compound; space group; method; result
R-3m Sb2Te3(0001) on F-43m InP(100); -; ML-r2SCAN+rVV10 with HSE06 band edges; ΔE_v (Sb₂Te₃ relative to InP) 0.02 eV
NbAl5In2; Amm2; ML-DFT (r2SCAN); E_form -0.09 eV per atom